# Estimates from a network trained on simulations (not calculations)

Formula	Symmetry	Theory	Electronic permittivity
Ce2Mn7Cr9In2O30	P2_1/c, No. 14	ML-r²SCAN+U+rVV10 and HSE06	5.2
AgAl5S8	F-43m, No. 216	ML-r²SCAN	6.0